Machine-learning estimates, not calculations

With ML-predicted r2SCAN+rVV10, we obtain for a Ga(010) coating on MoSi-terminated A15-type Mo3Si(001) (remark: this method has passed no lab check, and failed one on pairs that react) a work of separation of 2.68 J/m².
Calculations on hexagonal NbN(10-10) with a hexagonal PdTe(10-10) overlayer with ML-predicted r2SCAN+rVV10 yield a work of separation of 0.53 J/m².
Calculations on cubic SrTl(110) with a hexagonal BaAg5(0001) overlayer with ML-predicted r2SCAN+rVV10 yield a work of separation of 1.55 J/m².
With ML-predicted r2SCAN+rVV10, we obtain for perovskite YScO3(001) with a cubic Cu3NbS4(110) overlayer a work of separation of 1.25 J/m².
With ML-predicted r2SCAN+rVV10, we obtain for cubic ZnSe2(110) with a γ-AgI(110) overlayer a work of separation of 0.6 J/m².
With ML-predicted r2SCAN+rVV10, we obtain for tetragonal Nb4O5(100) with a hexagonal Nb2GaC(0001) overlayer a work of separation of 3.72 J/m².
Calculations on Pnma Ca3SiO(100) on F-43m CdTe(110) with ML-predicted r2SCAN+rVV10 yield a work of separation of 1.28 J/m².
With ML-predicted r2SCAN+rVV10, we obtain for a Pt(001) coating on niobium monoxide-type NbO(110) (remark: this method has passed no lab check, and failed one on pairs that react) a work of separation of 3.91 J/m².